According to ML-r2SCAN+U, NiSr(SeO4)2 (P-3m1) has an electron effective mass of 0.56 m₀.
According to ML-r2SCAN+rVV10 with HSE06 band edges, a cubic FeNi$_3$(110) contact to orthorhombic Si$_2$N$_2$O(010) (remark: this method failed a lab check) has an n-type barrier height of 4.11 eV.